Fm-3m Pd(100) on I41/amd In2S3(001) | ML-r2SCAN+rVV10 with HSE06 band edges (remark: this method failed a lab check) | φ_Bn 0.08 eV
a-Sn12Se88 | an ML model of a learned potential | specific mass 4.22 g/cm^3
Cu2ZnGeS4 (space group Pmn21) | ML-r2SCAN and PBEsol+U | static dielectric constant ε_0 10.7
Tl4InI5 (thallium indium iodide) (space group P2/c) | ML-r2SCAN+rVV10 | heat of formation -0.67 eV/atom
Mo3Si/AlSb(001) contact | ML-r²SCAN | interface energy per unit area 1.54 J/m^2
(100)-oriented SnP2O3F8 surface (space group P-1), from the bulk band edges | ML-HSE | ionisation energy 10.54 eV
monolayer WSe2 on ZrSiS | ML-r2SCAN+rVV10 | unrelaxed W_sep 0.31 J/m^2
amorphous Ca0.7Al0.3O1.15 on 4H-SiC | ML-r2SCAN with hybrid band edges (remark: a learned potential made the glass; this method failed a lab check) | conduction band lineup (Ca0.7Al0.3O1.15 measured from 4H-SiC) 0.08 eV
(101)-oriented KYSe2O6 surface (space group Pnma) | ML-r²SCAN | ionisation energy 5.54 eV
amorphous As28Hf16Te56 | ML-r2SCAN+rVV10 (remark: a learned potential made the glass) | Young's modulus E 24.8 GPa
La3In/GaP(001) contact | ML-r²SCAN | interface energy per unit area -2.05 J/m^2
strontium metaniobate (space group Pbcn) | ML-HSE | estimated energy gap 5.47 eV
GdNdCs2Te4O16 (space group P-3) | ML-r²SCAN (remark: 4f levels left out) | estimated energy gap 3.20 eV
Sr5Mo2N7 (space group P-1), S on N's site | ML-HSE (remark: further charges may be stable) | (1+/0) CTL above the VBM 1.36 eV
AgSbSeO2F6 (space group P21/c) | ML-HSE | high-frequency dielectric constant 2.40
Sc3ZnO (space group Cmcm), Sc and Zn on each other's sites, charge: 0 | ML-r²SCAN | ΔE for site exchange of a nearby atom pair 2.93 eV
Re(0001)/BN(0001) (layered boron nitride structure) | ML-r2SCAN+rVV10 with HSE06 band edges | φ_Bn 2.82 eV
Rb2Na2Mn2GeCl10 (space group P-1) | ML-r2SCAN+U+rVV10 | effective mass of holes 5.3 m0
film of rhombohedral RbLaS2(10-14) on antiferroelectric PbZrO3(001) | ML-r2SCAN+rVV10 (remark: this method failed a lab check) | work of separation (WoS) 1.47 J/m^2
amorphous 45B2O3·35Al2O3·20Y2O3 | ML-r2SCAN+rVV10 (remark: a learned potential made the glass) | gravimetric density 3.22 g/cm^3
amorphous SiO2/HfO2 with an oxide layer of 50% Sm and 50% V | ML-r²SCAN (remark: a learned potential made the glass; this method failed a lab check; the HfO2 is largely crystalline) | change in threshold voltage -0.288 V
HfSc4ReC5 (hafnium scandium rhenium carbide) (space group Pmmn) | ML-r²SCAN | bulk modulus B_0 181 GPa
barium digermanide (space group I41/amd) | ML-r²SCAN | ρ(300 K) 107 micro-ohm cm
(100)-oriented intermetallic TaIr2Pd2 surface (space group Pnnm) | ML-r²SCAN | electron work function 4.92 eV